A fitted model's guesses (not first-principles results).

[ML-r2SCAN meta-GGA] V5Ir2Fe13 (I4/mmm, tetragonal): estimated energy gap = 0.00 eV